# Predictions of a model fitted to DFT for real and hypothetical materials

ML-DFT-r2SCAN run on ErSi on O-terminated diamond(111) finished: γ_int = -5.9 J m⁻²
ML-DFT-r2SCAN run on GaN (0001) contacted by NbIr₃ finished: γ_int = 1.9 J m⁻²
ML-DFT-r2SCAN run on ScAl3 on AlGaSb2(110) finished: γ_int = 0.9 J m⁻²
ML-DFT-r2SCAN run on 6H-SiC (0001) contacted by Ga finished: γ_int = 1.5 J m⁻²
ML-DFT-r2SCAN run on AlAs (110) contacted by Zr₅Ge₃ finished: γ_int = 0.6 J m⁻²
ML-DFT-r2SCAN run on Si (100) contacted by Lu₅Si₃, with segregated C finished: γ_int = 0.9 J m⁻²
ML-DFT-r2SCAN run on c-BN (110) contacted by ZrRh₃ finished: γ_int = 3.5 J m⁻²
ML-DFT-r2SCAN run on 4H-SiC (0001) contacted by NiAs₂ finished: γ_int = 1.7 J m⁻²